Estimates, from a fitted model

For each compound: ML-estimated mean atomic volume [Å³]; ML-estimated bulk modulus [GPa]; ML-estimated thermal conductivity [W m⁻¹ K⁻¹]; ML-estimated Debye temperature [K]
Ca13Sn22Cu50: 17.14, 84, 32.4, 280
triclinic H15W3C3N3O4 [P-1, No. 2]: 9.36, 22.4, 2.96, 280
K2VH7O4F6: 11.45, 19.5, 1.16, 300
Rb2P2PdS7: 26.8, 14.6, 1.25, 170
Er6Cd7: 25.0, 64, 21.7, 210
O6H11AuCl3F2P: 12.13, 15.4, 1.01, 230
NaAl: 22.8, 32.5, 12.5, 330
hexagonal Cd0.5S0.4Se0.5Zn0.6 [P6_3mc, No. 186]: 23.4, 60, 2.90, 240
Mo3Au2: 16.11, 219, 28.5, 320
Ca3ZnNb2Se9: 24.8, 45.4, 0.84, 230
Na3AlAs2Se8: 26.8, 19.8, 0.81, 170
monoclinic CeNbS4 [C2/c, No. 15]: 22.3, 70, 1.27, 290
ScMn0.4Sr0.6O3: 11.74, 159, 2.50, 550
orthorhombic BaScNaSe3 [Cmcm, No. 63]: 26.2, 42.1, 1.29, 240
GdC10: 9.78, 156, 36.3, 630
H22Ag16N2PbBr4F2: 13.78, 35.3, 0.72, 180